ML estimates for possibly hypothetical materials (not simulated directly)

We ran ML-r²SCAN on neutral v_Zn in Rh₃Zn in Pm-3m (Zn-rich growth conditions) and found that its formation energy is 2.48 eV.
We ran ML-r2SCAN+U on CaCo2Sb2O8 in Cmc21 and found that its predicted band gap is 1.58 eV.